Rough figures, taken from calculations and perturbed at random

{"formula": "β-Si3N4", "case": "B on the Si sublattice paired with the Al-on-Si substitution at nearest-neighbour distance", "xc": "approximate HSE06", "remark": "the host may rearrange around Al_Si–B_Si(+1)", "complex binding energy, Al_Si(0) + B_Si(0) + h⁺ → Al_Si–B_Si(+1) [eV]": 0.8}
{"formula": "wurtzite GaN", "sg": "P63mc", "case": "single Ca atom replacing Ga with the Be interstitial as its nearest neighbour", "xc": "approximate HSE06", "binding energy evaluated at the valence band's top [eV]": 1.22}
{"formula": "C", "sg": "Fd-3m", "case": "Bi migration by the vacancy mechanism, diamond-cubic, on C's site, paired with a vacancy of C, charge -1", "xc": "approximate r2SCAN", "remark": "r2SCAN's barrier changed by -0.99 eV from the smaller supercell to the larger, so it may not be converged in the cell's size", "migration barrier (in all three dimensions) [eV]": 10.17}
{"formula": "polar orthorhombic HfO2", "case": "-4 state of Ti_Hf + V_Hf complex", "xc": "approximate HSE06", "migration enthalpy (along [0 0 1]) [eV]": 2.4}
{"formula": "β-Ga2O3", "case": "interstitial O atom adjacent to a single Ge atom replacing Ga", "xc": "approximate HSE06", "ε(+2/+1) above the valence band maximum [eV]": 0.64}
{"formula": "CaF2", "sg": "Fm-3m", "case": "Pd(i)^0, fluorite-type", "xc": "approximate r2SCAN", "migration barrier (in all three dimensions) [eV]": 0.61}
{"formula": "crystalline InGaZnO4, with Ga and Zn ordered in rows", "case": "Al on Ga's site next to N on O's site", "xc": "approximate HSE06", "pair binding energy for a Fermi level at mid-gap [eV]": -0.41}
{"formula": "HfSiO4", "sg": "I41/amd", "case": "Al on Si's site next to P on Si's site", "xc": "approximate HSE06", "binding energy of the complex formed via Al_Si(0) + P_Si(+1) → Al_Si–P_Si(+1) [eV]": -0.05}
{"formula": "cubic GaAs", "case": "Cu_Ga substitutional defect and a single N atom replacing As on neighbouring sites", "xc": "approximate HSE06", "binding energy (positive if they attract) (Cu_Ga(-2) + N_As(0) → Cu_Ga–N_As(-2)) [eV]": 0.47}
{"formula": "silicon", "case": "extra F atom between lattice sites in the first coordination shell of Bi at a site normally held by Si", "xc": "approximate HSE06", "defect-pair binding energy for Bi_Si(+1) + F_i(+1) → Bi_Si–F_i(+2) [eV]": -0.59}
{"formula": "4H-SiC", "case": "single C atom replacing Si paired with one Mg atom in place of a host Si atom at nearest-neighbour distance", "xc": "approximate HSE06", "pair binding energy for a Fermi level at the conduction band's bottom [eV]": 0.28}
{"formula": "α-Al2O3", "case": "C_O-N_O complex", "xc": "approximate HSE06", "binding energy (positive if they attract) (C_O(-1) + N_O(-1) → C_O–N_O(-2)) [eV]": -0.65}
{"formula": "zinc-blende InP", "sg": "F-43m", "case": "interstitial H atom paired with Zn on the In sublattice at nearest-neighbour distance", "xc": "approximate HSE06", "neutral-state association energy [eV]": 1.92}
{"formula": "cubic BAs", "case": "Si on As's site next to a vacancy of As", "xc": "approximate HSE06", "remark": "Si_As–v_As(-2) can rearrange into a lower defect; v_As(-1) can rearrange into a lower defect", "binding energy (attraction positive) for Si_As(-1) + v_As(-1) → Si_As–v_As(-2) [eV]": -0.55}
{"formula": "HfZrO4", "sg": "Pc", "case": "La in place of one Hf atom paired with a Mg atom occupying a Hf site, an ordered alloy", "xc": "approximate HSE06", "remark": "the host may rearrange around Mg_Hf(0)", "charge-neutral pair binding energy [eV]": 1.25}
{"formula": "ZnTe", "sg": "F-43m", "case": "interstitial N carrying total charge -1, zinc-blende", "xc": "approximate r2SCAN", "remark": "The final single points moved r2SCAN's barrier by +0.13 eV, so it depends on the k-points, or on which electronic state a run finds", "kinetic barrier to long-range diffusion (in all three dimensions) [eV]": 0.72}
{"formula": "w-AlN", "case": "S on N's site next to a vacancy of N", "xc": "approximate HSE06", "thermodynamic charge transition level (+3/+2) from the valence band [eV]": 0.09}
{"formula": "wurtzite ZnO", "sg": "P63mc", "case": "nearest-neighbor pair of Si on the Zn site and N on the O site", "xc": "approximate HSE06", "pair binding energy at total charge +1 [eV]": 1.69}
{"formula": "α-quartz SiO2", "case": "complex of an extra Li atom between lattice sites and C substituting for Si at nearest-neighbour separation", "xc": "approximate HSE06", "remark": "C_Si–Li_i can rearrange into a lower defect", "0/-1 charge-state transition energy above the VBM [eV]": 5.76}
{"formula": "monoclinic ZrO2", "sg": "P21/c", "case": "N on O's site next to interstitial H", "xc": "approximate HSE06", "remark": "N_O–H_i(+6) may not be converged", "fixed-charge binding energy for N_O(+5) + H_i(+1) → N_O–H_i(+6) [eV]": -0.78}
{"formula": "tungstenite (WS2)", "sg": "P63/mmc", "case": "Ta_W-V_W complex", "xc": "approximate HSE06", "remark": "Ta_W–v_W(-3) may not be converged", "binding energy (positive if they attract) (Ta_W(-1) + v_W(-2) → Ta_W–v_W(-3)) [eV]": -1.12}
{"formula": "bixbyite In2O3", "sg": "Ia-3", "case": "nearest-neighbour pair of a single H interstitial and substitutional Zn on the In site", "xc": "approximate HSE06", "+1/0 charge-state transition energy above the VBM [eV]": 0.79}
{"formula": "hexagonal La2O3", "case": "Si_La substitutional defect next to the Si-on-La substitution", "xc": "approximate HSE06", "remark": "the host may rearrange around Si_La–Si_La(-2)", "binding energy for Si_La(-1) + Si_La(-1) → Si_La–Si_La(-2) [eV]": 1}
{"formula": "In0.5Ga0.5As, with In and Ga in alternate (001) planes (the real alloy is mostly random)", "case": "Ni interstitial with charge +1, unpaired electrons: 1", "xc": "approximate r2SCAN", "remark": "The search reached its limit of time before it had tried every likely hop, so a lower path is likelier than usual", "migration barrier (within the (0 0 1) plane) [eV]": 0.39}
{"formula": "GaP", "case": "+1 state of Br_i, zinc-blende", "xc": "approximate r2SCAN", "rate-limiting migration barrier (in all three dimensions) [eV]": 1.52}
{"formula": "Ag", "sg": "Fm-3m", "case": "molybdenum hopping via vacancies, fcc, on Ag's site, paired with a vacancy of Ag", "xc": "approximate r2SCAN", "rate-limiting migration barrier (in all three dimensions) [eV]": 1.06}
{"formula": "zircon-type ZrSiO4", "case": "F substituting for O paired with a H interstitial", "xc": "approximate HSE06", "remark": "the host may rearrange around F_O(-1)", "fixed-charge binding energy (q = -2) [eV]": 0.13}
{"formula": "Cu", "sg": "Fm-3m", "case": "Mn_Cu + V_Cu complex, fcc", "xc": "approximate r2SCAN", "activation energy for migration (in all three dimensions) [eV]": 0.3}
{"formula": "bulk hexagonal BN", "case": "1NN complex of Al occupying one B site with B substituting for N", "xc": "approximate HSE06", "binding energy in the neutral charge state [eV]": 0.98}
{"formula": "zinc-blende GaSb", "sg": "F-43m", "case": "Ga on Sb's site next to Te on Sb's site", "xc": "approximate HSE06", "remark": "Ga_Sb(0) may not be converged", "binding energy (positive if they attract) (between neutral defects) [eV]": 0.99}
{"formula": "zinc-blende ZnS", "sg": "F-43m", "case": "complex of chlorine on the sulfur site and chlorine on the sulfur site", "xc": "approximate HSE06", "energy lowering upon pairing, Cl_S(+1) + Cl_S(+1) → Cl_S–Cl_S(+2) [eV]": -0.47}
{"formula": "rhombohedral LaAlO3", "case": "F in place of one O atom paired with substitutional N on the O sublattice", "xc": "approximate HSE06", "remark": "the host may rearrange around F_O–N_O(+2)", "transition level above valence band (+2/+1) [eV]": 1.06}